Calculated results with some random noise added

bixbyite In2O3, O interstitial by approximate HSE06 => (0/-2) level measured from the valence band maximum 2.21 eV
α-quartz SiO2, complex of a Mg_Si substitution and a Cu interstitial by approximate HSE06 (remark: the host may rearrange around Mg_Si–Cu_i(-3); Mg_Si–Cu_i(-3) may not be converged; Mg_Si–Cu_i can rearrange into a lower defect) => transition level above valence band (-1/-3) 7.36 eV
Hf0.5Zr0.5O2 in hafnia's polar orthorhombic form, with Hf and Zr in alternate (001) planes, C_O-La_Hf complex by approximate HSE06 => +1/-1 level relative to the VBM 3.19 eV
wurtzite BeO, F substituting for O next to Li at a site normally held by Be by approximate HSE06 (remark: some electrons of F_O(-3) may be the host's own) => binding energy (positive if they attract) (Fermi level at the conduction band's bottom) -1.45 eV
cubic BN, C substituting for B adjacent to S substituting for N by approximate HSE06 (remark: C_B–S_N(0) can rearrange into a lower defect; C_B–S_N can rearrange into a lower defect) => transition level above valence band (+1/0) 3.77 eV
diamond, Mg_C-C_i pair by approximate HSE06 (remark: Mg_C–C_i(+2) has rearranged away from the named sites; Mg_C–C_i(+1) has rearranged away from the named sites) => +2/+1 ionization level above the VBM 2.5 eV
w-AlN, one Y atom in place of a host Al atom and the Si_Al substitutional defect side by side by approximate HSE06 => binding energy of the complex formed via Si_Al(-1) + Y_Al(0) → Si_Al–Y_Al(-1) 0.33 eV
HfO2, Si(i) in the +4 charge state, monoclinic by approximate r2SCAN => migration barrier (within the (1 0 0) plane) 2.68 eV
monoclinic ZrO2, V_Zr defect directly beside Ge substituting for Zr by approximate HSE06 (remark: the host may rearrange around Ge_Zr–v_Zr(0); the host may rearrange around Ge_Zr–v_Zr(-2)) => ε(0/-2) above the valence band maximum 1.83 eV
4H-SiC, pair made of vanadium substituting for Si and Mg substituting for Si by approximate HSE06 hybrid DFT => transition level above valence band (-1/-2) 1.88 eV
Ge, -2 state of the Si_Ge-V_Ge pair, diamond-cubic, unpaired electrons: 2 by approximate r2SCAN (remark: The lowest form has the vacancy as far from the guest as the definition allows, so they may repel, and be kept together only by the definition; At the lowest form or the saddle a carrier is only weakly bound, and spreads over much of the supercell; If the spin changes on the way, to 0 unpaired electrons, the barrier in r2SCAN could be as low as 0.39 eV; If the spin changes on the way, to 0 unpaired electrons, the barrier in HSE06 could be as low as 0.41 eV) => hopping barrier for long-range diffusion (in all three dimensions) 0.83 eV
alpha-Al2O3 (R-3c), H_i interstitial next to an O interstitial by approximate HSE06 (remark: the host may rearrange around H_i–O_i(-3)) => position of the -1/-3 level above the VBM 6.37 eV
crystalline InGaZnO4, with Ga and Zn ordered in rows, Ga monovacancy and one H atom in an interstitial position on neighbouring sites by approximate HSE06 (remark: the host may rearrange around v_Ga–H_i(+1)) => position of the +1/-2 level above the VBM 1.15 eV
wurtzite GaN (P63mc), B-on-Ga substitution directly beside an interstitial F atom by approximate HSE06 (remark: B_Ga–F_i can rearrange into a lower defect; F_i can rearrange into a lower defect) => binding energy (positive if they attract) (Fermi level at the conduction band's bottom) 0.26 eV
zinc-blende CdTe, Cl_Te-In_Cd pair by approximate HSE06 => binding energy of the neutral pair 0.65 eV
Sc2O3, Cr atom at an interstitial site in charge state +3, bixbyite, unpaired electrons: 3 by approximate HSE06 (remark: r2SCAN's barrier changed by -0.40 eV from the smaller supercell to the larger, so it may not be converged in the cell's size) => migration barrier (in all three dimensions) 1.62 eV